Estimated by a model fitted to DFT

At the ML-r2SCAN+rVV10 level, TiN(100) (Fm-3m) on top of ThCl4(101) (I4_1/amd) (remark: this method failed a lab check: work of separation) shows an interfacial work of separation of 0.45 J/m2. At the ML-r2SCAN+rVV10 level, W(110) (Pm-3n) on top of Cu2SnTe3(010) (Imm2) shows an interfacial work of separation of 2.54 J/m2. At the ML-r2SCAN+rVV10 level, R-3m PtCoO2(0001) on Pnma NiSi(001) shows an interfacial work of separation of 5.27 J/m2. At the ML-r2SCAN+rVV10 level, CaTiO3(010) (Pnma) on top of Na3AgO2(001) (Ibam) shows an interfacial work of separation of 1.65 J/m2. According to ML-r2SCAN+rVV10, NiAs(10-10) (P6_3/mmc) on top of NiGe(001) (Pnma) has an interfacial work of separation of 1.9 J/m2. According to ML-r2SCAN+rVV10, ScAl3(111) (Pm-3m) on top of TiTe2(0001) (P-3m1) has an interfacial work of separation of 0.86 J/m2. At the ML-r2SCAN+rVV10 level, Si2CN4(100) (Aea2) on top of CdSnAs2(110) (I-42d) shows an interfacial work of separation of 0.8 J/m2. According to ML-r2SCAN+rVV10, Si2CN4(100) (Aea2) on top of CsHgF3(100) (Pm-3m) has an interfacial work of separation of 1.88 J/m2.